| compound | space group | system | functional | remark | result |
|---|---|---|---|---|---|
| NbRuS4 | R-3m | - | ML-r2SCAN+rVV10 | - | elastic shear modulus 26.3 GPa |
| Bi₂TiO₅ | No. 62 | Co_Ti center | ML-HSE06 hybrid DFT | further charges may be stable | (0/-1) CTL above the VBM 0.68 eV |